{"compound": "BiGeSe2I", "space_group": "P6_3mc", "method": "ML-HSE06", "high-frequency dielectric constant": 11.8}